Compound & Symmetry & Theory & Vacuum work function [eV] \\
\hline
tetragonal CuAl₂B₂(201) surface & P4/mbm, No. 127 & ML-r²SCAN & 4.42 \\